1. aluminum trifluoride (R-3c, rhombohedral), hydrogen interstitial: ML-DFT-HSE06 (remark: further charges may be stable) (0/−) defect level above the top of the valence band 7.6 eV